Ba3Zr4Al2O14 in P4mm | ML-r2SCAN meta-GGA | α_e: 41.1 Å³ per formula unit
HfNi9Si2 in P4/mmm | ML-r2SCAN meta-GGA | elastic stiffness constant C66: 131.8 GPa
Sr2Zn4P3 in Imm2 | ML-r2SCAN meta-GGA | imaginary part of the interband dielectric function at 0.5 eV: 4.8
HfZrO4 in P21, neutral V_O defect, oxygen chemical potential at its upper limit | ML-r2SCAN meta-GGA | net magnetic moment change Δμ: 0.00 Bohr magnetons